ML estimates for real and hypothetical materials (not simulated directly).

We ran ML-HSE06+D3 on Cr2RuS4 (space group P-1) and found that its predicted electronic band gap is 0.97 eV.
We ran ML-HSE on HgZnCN₂O (space group Imma, orthorhombic) and found that its predicted electronic band gap is 2.71 eV.
When Ge₂SnO₅ (space group I4/m, tetragonal) is calculated with ML-DD-r2SCANH with spin-orbit coupling, the predicted electronic band gap is 4.00 eV.
We ran ML-HSE on Ba2NaLi3F8 (space group Cm) and found that its predicted electronic band gap is 8.85 eV.
We ran ML-HSE on MnTl₄Cl₆ (space group P4/mnc, tetragonal) and found that its predicted electronic band gap is 3.72 eV.
We ran ML-HSE on BaHf4Si2BiTe6 (space group P31m) and found that its predicted electronic band gap is 0.00 eV.
We ran ML-HSE on ReKN₂ (space group P6₃/mmc, hexagonal) and found that its predicted electronic band gap is 0.37 eV.
We ran ML-HSE on K4MnMo3O12 (space group P-1) and found that its predicted electronic band gap is 3.87 eV.
When Zr₇Ti₂Sr₃Li₁₂N₁₈ (space group Cm, monoclinic) is calculated with ML-HSE, the predicted electronic band gap is 2.58 eV.
When ReVBiO₆ (space group Pc, monoclinic) is calculated with ML-HSE, the predicted electronic band gap is 1.23 eV.
We ran ML-HSE on SrPo₃SbSe₁₀ (space group P4/ncc, tetragonal) and found that its predicted electronic band gap is 0.00 eV.
We ran ML-HSE on Rb₂TeCl₂F₄ (space group I4/mmm, tetragonal) and found that its predicted electronic band gap is 4.02 eV.
When InBi₂K₃S₆ (space group P1̄, triclinic) is calculated with ML-HSE06+D3, the predicted electronic band gap is 2.57 eV.
When Gd5Y3O12 (space group C2) is calculated with ML-HSE, the predicted electronic band gap is 5.35 eV.
When Zn₄Be₃Ca₉S₁₆ (space group Pnma, orthorhombic) is calculated with ML-HSEsol, the predicted electronic band gap is 3.58 eV.
When Cs₃TeH₈ (space group I4̄2m, tetragonal) is calculated with ML-HSE, the predicted electronic band gap is 2.78 eV.
We ran ML-HSE on Pr3RhO7 (space group Cmcm) (remark: 4f levels left out) and found that its predicted electronic band gap is 1.18 eV.
We ran ML-HSE on BaMg6V2Br18 (space group C2/m) and found that its predicted electronic band gap is 4.08 eV.
When Sr2PdF8 (space group C2/m) is calculated with ML-HSE, the predicted electronic band gap is 4.07 eV.
We ran ML-HSE on Ga2Mo3O12 (space group P321) and found that its predicted electronic band gap is 5.36 eV.
When KRbNa2In2Ga2Sb16 (space group P-1) is calculated with ML-G0W0 with spin-orbit coupling, the predicted electronic band gap is 0.97 eV.
We ran ML-HSE on Ti₂FeLiO₆ (space group R3, rhombohedral) and found that its predicted electronic band gap is 3.89 eV.
We ran ML-HSE on SrP₂F₁₂ (space group I4̄2d, tetragonal) and found that its predicted electronic band gap is 9.91 eV.
We ran ML-DD-r2SCANH with spin-orbit coupling on HfInAgTe₃ (space group Cmcm, orthorhombic) and found that its predicted electronic band gap is 0.38 eV.